Provenance: each value below was estimated by a machine-learned model emulating the named method, and none was calculated or measured. Some random noise has been added.

The estimated HSE06 prediction for the complex binding energy (neutral defects, energy released on pairing) of the lanthanum–lithium complex (La_Si–Li_Si) in zinc-blende Si0.5Ge0.5 (F-43m, No. 216, ordered alloy phase) is about 1.5 eV.
In the case of one Be atom in place of a host Ge atom at the interface of Ge(001) with an overlayer of Pd (remark: an idealized interface), the bulk-to-interface segregation energy from estimated r²SCAN is -0.7 eV.
Estimated HSE06 | diamond-cubic Ge (Fd-3m) containing an interstitial Nb atom attached to a complex of one vacancy and four Si on adjoining lattice sites | neutral-interstitial binding energy | 3.65 eV
Estimated r²SCAN puts the impurity-modified work of separation for the Ru(0001)-on-B-terminated HfB2(0001) (aluminium diboride structure) interface carrying 13.5 atoms/nm² of B (remark: not checked against measurements) at 3.54 J/m^2.
What does estimated r²SCAN give for the interface segregation energy of Se at a site normally held by Si at the plane of contact between Ru and SiGe(001) (remark: an idealized interface)? -1.71 eV.
Density functional theory with estimated HSE06 puts the binding energy of the complex (neutral pair from neutral constituents, positive if bound) for Se on Ge's site next to interstitial Cr in diamond-cubic Ge (Fd-3m) at 1.14 eV.
This section concerns O-site C paired with the W interstitial in tetragonal SrTiO₃ (I4/mcm), whose binding energy for neutral pair from neutral constituents (isolated defects minus complex) in estimated HSE06 is 4.9 eV.
Method: estimated r²SCAN; property: best-site segregation energy (interface minus semiconductor interior); structure: the Ag_i defect at the plane of contact between amorphous Y0.9Hf0.1O1.55 and SiGe3(001) (remark: an idealized interface; a learned potential made the glass); value: -1.78 eV.
Evaluating the work of separation (relaxed, with the impurity staying on whichever surface gives the lower energy) for an overlayer of Au(001) on IrSi(011) (MnP structure) with 1.14 ML of B at the buried interface (remark: not checked against measurements) with estimated r²SCAN gives 1.5 J/m^2.
The estimated r²SCAN impurity-modified work of separation for the Ga(010)/WSi-terminated W5Si3(110) (W5Si3 structure) boundary decorated with 1.86 ML of Cl (remark: not checked against measurements) is 0.9 J/m^2.
For the interfacial segregation energy of Mg on a host lattice site in the interfacial region of Au/Ge(110) (remark: an idealized interface), estimated r²SCAN yields about -2.15 eV.
For Ti2N(101) (anti-rutile structure) coated with Ag(001), with H at an areal density of 4.1 nm^-2 at the boundary (remark: this method has passed no lab check, and failed one on pairs that react), the estimated r2SCAN+rVV10 work of separation (relaxed separated slabs minus the joined interface, per unit area, with the impurity on its preferred side) is 1.9 J/m^2.
Estimated r²SCAN predicts the work of separation for an interface holding 10.1 atoms of Si per square nanometre between RuAl(110) and ZrO2(111) (baddeleyite structure) (remark: not checked against measurements) to be 1.15 J/m^2.
